interface of InGaAs (In fraction 0.0625) with Al0.375Ga0.625As0.375Sb0.625 (substrate: Si0.0625Ge0.9375(110)); ML-HSE06 + spin-orbit coupling (remark: this method failed a lab check); barrier height for holes going from the first layer to the second layer: -0.64 eV
orthorhombic Pd2PtAs6 (Pca2_1); ML-r2SCAN meta-GGA; K_0: 133 GPa